Machine-learning estimates, not calculations

surrogate HSE06 predicts that Ti_Hf–Cr_i in baddeleyite-type hafnium(IV) oxide has a binding energy (positive if they attract) (between neutral defects) of 0.95 eV.